According to ML-r2SCAN+rVV10, a film of Pb(111) on scheelite-type BaWO4(001) (remark: this method failed a lab check) has a work of separation of 0.33 J/m².
According to ML-r2SCAN+rVV10, Pd(111) on Al2O3(0001) (corundum structure) (remark: this method failed a lab check) has a work of separation of 1.30 J/m².